Values estimated by a neural network for real and hypothetical materials (not calculations):

1. crystalline MoAlN2 on amorphous HfO2 with 4.5 O/nm² between them: ML-r2SCAN (remark: a learned potential made the glass; this method failed a lab check) effective workfunction Φ_eff 4.7 eV